At the ML-r²SCAN+rVV10 with HSE06 band edges level, a hexagonal WS2(0001)/cubic SiC2N4(100) stack shows a valence band offset ΔEv (positive if lower in the substrate) of 2.0 eV.
According to ML-r²SCAN+rVV10 with HSE06 band edges, a cubic LaN(100)/monoclinic La2Si2O7(011) stack has a valence band offset ΔEv (positive if lower in the substrate) of 3.1 eV.
According to ML-r²SCAN+rVV10 with HSE06 band edges, a cubic Li2AgSb(110)/tetragonal AlInAs2(100) [zincblende (110)] stack has a valence band offset ΔEv (positive if lower in the substrate) of 1.3 eV.
At the ML-r²SCAN+rVV10 with HSE06 band edges level, an orthorhombic Ca2SiO4(010)/PbC2O6(110) (Pa-3) stack shows a valence band offset ΔEv (positive if lower in the substrate) of 0.7 eV.
At the ML-r²SCAN+rVV10 with HSE06 band edges level, a tetragonal ScVO4(100)/orthorhombic AlInN2(100) [wurtzite (11-20)] stack shows a valence band offset ΔEv (positive if lower in the substrate) of -2.1 eV.
According to ML-r²SCAN+rVV10 with HSE06 band edges, Fd-3m ZnAl2O4(100) on Pnma CuSbS2(001), fit 2 has a valence band offset ΔEv (positive if lower in the substrate) of -2.9 eV.
At the ML-r²SCAN+rVV10 with HSE06 band edges level, a tetragonal Pb2ZrTiO6(110) [perovskite (100)]/cubic BaSnO3(110) stack, lattice match 2 shows a valence band offset ΔEv (positive if lower in the substrate) of 1.3 eV.
At the ML-r²SCAN+rVV10 with HSE06 band edges level, a hexagonal GaS(0001)/cubic GaN(110) stack shows a valence band offset ΔEv (positive if lower in the substrate) of 0.3 eV.
At the ML-r²SCAN+rVV10 with HSE06 band edges level, a rhombohedral Ba2BiSbO6(01-12)/tetragonal CuGaSe2(101) stack shows a valence band offset ΔEv (positive if lower in the substrate) of -0.5 eV.
At the ML-r²SCAN+rVV10 with HSE06 band edges level, a rhombohedral Bi4Te3(10-14)/monoclinic BiVO4(010) stack shows a valence band offset ΔEv (positive if lower in the substrate) of 2.8 eV.
According to ML-r²SCAN+rVV10 with HSE06 band edges, a cubic NaBr(110)/rocksaline MgMoN2(10-10) stack has a valence band offset ΔEv (positive if lower in the substrate) of -4.3 eV.
According to ML-r²SCAN+rVV10 with HSE06 band edges, a layered antiperovskite Na4OI2(001)/cubic Na2Se(110) stack has a valence band offset ΔEv (positive if lower in the substrate) of -0.1 eV.